These calculated values have been blurred a little, so none is exact

| compound | case | method | binding energy E$_{b}$ (C$_{\mathrm{O}}$ (q = +2) + Sr$_{\mathrm{Hf}}$ (q = -2) -> (C$_{\mathrm{O}}$–Sr$_{\mathrm{Hf}}$) (q = 0), positive = bound) [eV] |
|---|---|---|---|
| ferroelectric orthorhombic HfO$_{2}$ | pair made of strontium at the hafnium position and carbon at the oxygen position | approximate hybrid DFT (HSE06) | 2.05 |